Approximate values from a learned model for materials that may not exist (not calculations):

| crystal | space group | functional | plasmonic quality factor −ε<sub>1</sub>/ε<sub>2</sub> at 633 nm |
|---|---|---|---|
| AgIr<sub>3</sub>CaB | P6/mmm | ML-DFT (r2SCAN) | 0.55 |
| Sn<sub>2</sub>Pt<sub>7</sub>MgP<sub>2</sub> | R-3m | ML-DFT (r2SCAN) | 0.18 |
| IrNb<sub>2</sub>Ti | P4<sub>2</sub>/mmc | ML-DFT (r2SCAN) | 0.17 |
| Sc3WPd12 | P4/mmm | ML-DFT (r2SCAN) | 0.00 |
| Co<sub>3</sub>Sb<sub>3</sub>Ir<sub>7</sub>Au<sub>2</sub> | C2/m | ML-DFT (r2SCAN) | 0.09 |
| AuCu<sub>7</sub>Pt<sub>4</sub> | P-3m1 | ML-DFT (r2SCAN) | 0.77 |
| BiAg<sub>3</sub>Sc<sub>6</sub>Lu<sub>6</sub>Li<sub>3</sub> | Pm | ML-DFT (r2SCAN) | 0.20 |
| Pd<sub>2</sub>Ag<sub>3</sub>Ga<sub>2</sub>Sc | Immm | ML-DFT (r2SCAN) | 0.37 |